Rough figures, taken from calculations and perturbed at random

monoclinic HfO2, Sn substitutional on Hf adjacent to a Ti substitutional on Hf (Sn_{Hf}–Ti_{Hf}) by approximate HSE -> complex binding energy (energy cost of separating the pair) for (Sn_{Hf}-Ti_{Hf})^{3-} formed from Sn_{Hf}^{2-} + Ti_{Hf}^{-} -0.04 eV